monoclinic Ba<sub>3</sub>CaRu<sub>2</sub>Cl<sub>12</sub> (space group C2/m, #12)
functional: ML-r2SCAN+U+rVV10 shifted to the HSE06 gap
real refractive index (589 nm): 1.93